These calculated values have been blurred a little, so none is exact.

Approximate r2SCAN+rVV10 with HSE06 band edges Schottky barrier height for electrons for the Pd(001)/MgO(110) interface: about 3.12 eV.
Q: What is the approximate HSE06 association energy (positive if bound) for N_O^0 + N_O^0 → (N_O–N_O)^0 for the N-N pair (N_O–N_O) in beta-gallium oxide? A: 1.98 eV.
For the O-O pair (O_i–O_i) in HZO (Pc, #7, an ordered alloy) (remark: the host may rearrange around O_i–O_i(+4); O_i–O_i(+4) may not be converged), we find the approximate HSE06 (4+/2+) thermodynamic transition level above the valence band edge to be about 0.72 eV.
The approximate r2SCAN number for the monovacancy formation energy of migration of the W_Ag–V_Ag pair in silver (remark: The lowest form has the vacancy as far from the guest as the definition allows, so they may repel, and be kept together only by the definition) is about 0.82 eV.
Next is Sn-doped Co at 400 K, where approximate r2SCAN puts the strongest segregation energy at -1.0 eV.
